Output of a DFT surrogate for materials that may not exist

| Formula | Symmetry | System | Method | Remark | Result |
|---|---|---|---|---|---|
| potassium in tantalum at 850 K | - | - | ML-r2SCAN meta-GGA | - | free energy of segregation to grain boundaries -1.72 eV |
| KMnO2(ZrO4)·H2O | P2_1/c | (111)-oriented surface | ML-r2SCAN meta-GGA | - | ionization energy 6.20 eV |
| Sc4RhAgGa2 | R-3m | - | ML-r2SCAN meta-GGA | - | predicted band gap 0.00 eV |
| SrMgZn | Amm2 | - | ML-r2SCAN meta-GGA | - | predicted band gap 0.00 eV |
| ZnO-WO3-B2O3-MgO glass (24.6 mol% WO3, 11.7 mol% B2O3 and 5.6 mol% MgO, balance ZnO) | - | - | ML-r²SCAN+rVV10 | a learned potential made the glass | density 5.27 g/cm³ |
| MnCuB | Fmmm | (113) surface | ML-r2SCAN meta-GGA | - | surface energy 2.01 J/m² |
| indium fluoride (0001) (R-3c)/titanium dioxide (110) (P4_2/mnm) interface | - | - | ML-r²SCAN+rVV10 with HSE06 band edges | - | valence offset (film less substrate) -2.64 eV |
| Fe2HfO4 | R-3m | - | ML-r²SCAN+rVV10 | - | formation energy -2.29 eV per atom |
| 2L-Pb2Cr2Se5 | - | - | ML-r²SCAN+rVV10 | this method failed a lab check | work of separation 0.386 J/m² |
| PdRh2S4 | C2/m | neutral sulfur vacancy (VS), sulfur-rich environment | ML-r2SCAN meta-GGA | - | formation energy 1.85 eV |
| HfO2-SiO2-Nb2O5-Y2O3 glass (30.3 mol% SiO2, 13.9 mol% Nb2O5 and 7.3 mol% Y2O3, balance HfO2) | - | - | ML-r²SCAN+rVV10 | a learned potential made the glass | density 5.90 g/cm³ |
| Ge36S46Te18 glass | - | - | ML-r²SCAN+rVV10 | a learned potential made the glass | density 3.69 g/cm³ |
| BaZnSiS4 | Ama2 | 300 K | ML-r2SCAN meta-GGA | - | isotopically pure lattice thermal conductivity 2.75 W/(m K) |
| Hf3Mg3P6O23 | Pm | - | ML-HSE06 hybrid DFT | - | static dielectric constant 7.7 |
| rhodium(110)/1L palladium diselenide | - | - | ML-r²SCAN+rVV10 with HSE06 band edges | this method failed a lab check | electron barrier 1.04 eV |
| As10Se65Te25 glass | - | - | ML-r²SCAN with HSE06's shift | a learned potential made the glass; this method failed a lab check | predicted Tauc gap 0.98 eV |